Estimates for ideal, clean interfaces

monoclinic NbTe2(10-1) on top of orthorhombic K2Se3(010) was studied in estimated r2SCAN+rVV10 (remark: this method failed a lab check: work of separation), where its separation work equals 0.37 J/m2. I41/amd Sn(110) on P-6m2 MoC(11-20) was studied in estimated r2SCAN+rVV10, where its separation work equals 2.32 J/m2.